Estimated by a model fitted to DFT

Calculations on the Nb_Al-Li_i complex in α-Al2O3 with estimated HSE06 yield a pair binding energy (Nb_Al(-2) + Li_i(-1) → Nb_Al–Li_i(-3)) of 1.29 eV.
Calculations on the C interstitial with a single Pd atom replacing Si as its nearest neighbour in Si-I with surrogate HSE06 yield a binding energy for all-neutral constituents of 1.6 eV.
With surrogate HSE06, we obtain for a nearest-neighbor pair of Re in place of one Hf atom and a C_Hf substitution in o-HfO2 (Pca21) (remark: shallow levels aren't counted) a transition level above valence band (+5/+4) of 0.19 eV.
Calculations on S replacing a N atom next to Te replacing a N atom in wurtzite AlN with surrogate HSE06 (remark: shallow levels aren't counted) yield a transition level above valence band (+1/0) of 4.96 eV.
Calculations on vacancy-mediated W_Ga (V_Ga partner) in charge state -2 in wurtzite GaN with surrogate r2SCAN yield a migration energy of 2.6 eV.
With ML-r2SCAN, we obtain for mobile interstitial C carrying total charge -2 in ZrO2 (tetragonal) a diffusion barrier of 1.64 eV.
With ML-estimated HSE06, we obtain for Sr on C's site next to interstitial F in 4H-SiC (remark: shallow levels aren't counted) a transition level above valence band (-2/-3) of 2.99 eV.
Calculations on vacancy-assisted F on Te sites (with V_Te) in charge state +1 in CdTe (zinc-blende) with ML-estimated r2SCAN yield a migration enthalpy of 1.6 eV.
With ML-predicted HSE06, we obtain for a complex of a Li interstitial and an extra, interstitial Na atom in α-quartz SiO2 (remark: shallow levels aren't counted) a +2/0 ionization level above the VBM of 5.12 eV.